- β-Ga2O3/β-(Al0.75In0.25)2O3 heterojunction on β-Al1.25In0.25Ga0.5O3(001): an ML model of a dielectric-dependent hybrid with spin–orbit coupling (remark: this method failed a lab check) conduction band offset ΔEc (positive if lower in β-Ga2O3) 0.78 eV